# Values estimated by a neural network for materials that may not exist (not calculations)

compound	space group	theory	effective mass of holes [m0]
Ba4NpO4(OH)3·2H2O	P-1	ML-r²SCAN	21.2